Estimates only: a machine-learned model predicted what each named method would give, and no value below is a calculation or measurement. Some random noise has been added.

Note that the estimated HSE06 pairing energy (isolated neutral defects minus neutral pair, positive if bound) for an empty Si lattice site immediately neighbouring one N atom in an interstitial position in SiGe, ordered as zinc blende (the real alloy is random) is 2.5 eV.
The estimated HSE06 value of the neutral binding energy (referenced to the two isolated neutral defects, positive if pairing is favoured) for a pair of adjacent defects in SiGe, ordered as zinc blende (the real alloy is random) comprising Ru substituting for Ge and a single Y atom replacing Si is about 1.59 eV.
The pairwise binding energy that estimated HSE06 assigns to the nearest-neighbour pair of the Ru_Si substitutional defect and the Zr interstitial in Si (Fd-3m) (remark: all defects neutral) is 2.0 eV.
Applied to one Hf atom in an interstitial position added to a vacancy decorated with three Zn on adjacent substitutional sites in Ge, estimated HSE06 gives the interstitial detachment energy (cost of moving the added interstitial far from the cluster, all species neutral) as about 2.4 eV.
Method: estimated HSE06; property: binding energy (separated minus paired, all defects neutral); structure: a single Cl interstitial in the first coordination shell of C on a host lattice site in germanium; value: 0.55 eV.
The estimated HSE06 value of the neutral-pair binding energy (positive when the pair is more stable than its separate neutral parts) for SiGe, ordered as zinc blende (the real alloy is random) with Zr substituting for Ge sitting right next to Li substituting for Si is about 2.4 eV.
The estimated HSE06 functional places the trap binding energy (last interstitial only, all species neutral, positive if trapped) for vanadium at an interstitial site attached to a vacancy decorated with two Ga on adjacent substitutional sites in germanium at 2.5 eV.
Going by estimated HSE06, the association energy (energy released on pairing, with all species neutral) for a pair of adjacent defects in Si comprising Re substituting for Si and a single Cl atom replacing Si should be 2.17 eV.
Using estimated HSE06, we find that the binding energy (neutral pair relative to its separate neutral parts, positive if bound) for a complex of one N atom in an interstitial position and one O atom in an interstitial position at nearest-neighbour separation in SiGe (F-43m) is 1.6 eV.
Estimated HSE06 pair binding energy for a pair of adjacent defects in silicon comprising La substituting for Si and an extra Mo atom between lattice sites (remark: all defects neutral): 2.18 eV.
The table lists the estimated HSE06 complex binding energy (sum of the two neutral formation energies minus that of the neutral pair) for a defect pair in SiGe with the C interstitial next to Hf substituting for Ge as about 2.30 eV.
Checked the estimated HSE06 total complex binding energy (summed formation energies of the neutral constituents minus that of the neutral cluster) for a vacancy decorated with three C and one P on adjacent substitutional sites in Si and got about 3.4 eV.
If estimated HSE06 is used for an extra Zn atom between lattice sites trapped by a monovacancy with four Be substituted in its first shell in Ge, the resulting incremental binding energy (separate cluster and interstitial minus the combined complex, all neutral) is 2.69 eV.
Estimated HSE06 predicts the trapping energy (energy released when the neutral cluster binds one more neutral interstitial) for the vacancy-dopant cluster Bi4V in Ge (Fd-3m) after capturing interstitial Fe to be 0.51 eV.
